In place of calculations or measurements, all entries below give a machine-learned model's estimate of what the named method would yield. Some random noise has been added.

Surrogate r2SCAN work of adhesion (energy per area to part the interface into relaxed surfaces, leaving the impurity where the energy is lower) for Pd(111) on cubic perovskite-type KTaO3(110) with Ti at 1/3 monolayer coverage between them (remark: not checked against measurements): 1.16 J/m2.
Evaluating the relaxed film-substrate work of separation for Cu(111)/In2O3(0001) (corundum structure) with 10.2 C atoms per square nanometre between film and substrate (remark: this method failed a lab check: a work of adhesion's change between two substrates) with surrogate r2SCAN+rVV10 gives 1.0 J/m².
Our surrogate r2SCAN+rVV10 estimate of the separation energy per unit area (after relaxation, impurity kept on the side that minimizes the energy) for the La(001)/GaN(11-20) (wurtzite structure) stack with Al at an areal density of 2.6 nm^-2 between the layers (remark: this method failed its lab check) is 3.1 J/m2.
Method: surrogate r2SCAN; property: work of separation (relaxed separated slabs minus the joined interface, per unit area, with the impurity on its preferred side); structure: a film of Ba(110) on TaN-ended Ta2N(10-11) (ε-Fe2N structure) with a sheet density of 6.3e14 C atoms per cm² at the interface (remark: not checked against measurements); value: 1.57 J/m².
